Estimates, from a fitted model

Columns: ML-estimated band gap [eV]; ML-estimated Debye temperature [K]; ML-estimated bulk modulus [GPa]; ML-estimated highest phonon frequency [cm⁻¹]; ML-estimated room-temperature thermal conductivity [W m⁻¹ K⁻¹]
Sm₂GeS₅ 2.34, 294, 68, 404, 1.37
Ti₆H₁₁AuI₃O₂P (C2/m, no. 12) 0.97, 254, 37.7, 1916, 1.61
Ca₀.₉₆Er₀.₀₄F₂.₀₅₅ 11.20, 497, 84, 364, 6.9
Ag₃SeBr 0.83, 143, 44.3, 197, 0.312
SPC 3.01, 194, 9.8, 1620, 6.6
Ag0.1338Cu0.7582Au5.503Se7.605 0.65, 152, 43.9, 232, 0.69
Pmmn TiBrC 1.09, 282, 35.4, 1059, 9.8
ZrBiAgS₄ 1.30, 208, 57, 348, 0.75
In₂ZrS₅ 1.66, 277, 61, 374, 1.50
YGaTe₀.₉W₀.₁O₆ 4.08, 490, 158, 756, 5.4
Al₀.₇In₀.₃N 3.69, 661, 178, 770, 19.8
Cs₀.₈K₀.₂I 5.77, 122, 12.5, 82.8, 0.75
Ba₂.₉₅Ca₀.₀₅In₂Se₇ 2.12, 188, 35.7, 250, 0.58
Cs₂SnI₅.₆₃Br₀.₃₇ (Fm3̄m, no. 225) 1.26, 100, 10.7, 175, 0.383
Ge₀.₉₁Sn₀.₀₉S 1.52, 260, 34.3, 333, 1.12
DyHSeO₅ (P2₁/c, no. 14) 4.82, 361, 75, 1759, 1.80
RbPbBr₀.₂Cl₂.₈ 3.10, 149, 19.2, 208, 0.362
AgLa₃SrSe₆ 2.02, 226, 56, 214, 0.80
Na2Sr(SO4)2 7.51, 397, 47.2, 1191, 1.48
Hg7.3Pt0.2As4Cl6 1.78, 141, 30.7, 292, 0.54
Ag1.98Cu0.02HgI4 2.36, 84.0, 13.3, 145, 0.342
Cl₃In₀.₀₅Tl₁.₉₅Se₂ 2.13, 123, 16.3, 298, 0.407
CrBa₃O₆ 1.52, 245, 50, 914, 1.61
C₀.₉₇N₀.₀₃ 2.63, 1140, 152, 1691, 187
SnTaO₅P 3.10, 329, 57, 1095, 1.96
Tb₉Ca₄Si₃P₂Br₁₂ 0.60, 220, 36.2, 350, 1.32
CuScSeS 1.54, 288, 71, 340, 2.20
Tl₃Ta₂AsS₁₁ 1.81, 168, 23.7, 489, 0.75
Te₀.₇₇Se₀.₂₃ 0.62, 152, 20.4, 177, 1.30
Zn₂Sm₂Ba₄O₉ 4.36, 330, 102, 597, 1.43
CdSnAg₂SSe₂.₁O₀.₉ 1.42, 165, 42.7, 566, 0.479
GaTlS3 2.28, 199, 28.1, 409, 0.95